Approximate values from a learned model for possibly hypothetical materials:

Sr8CoNi3 [No. 121]
functional: ML-DFT-r2SCAN
bulk modulus: 20.6 GPa

amorphous Al47Hf34Ta19 oxynitride with 28% N
functional: ML-r2SCAN+rVV10
remark: a learned potential made the glass
formation energy: -2.78 eV/atom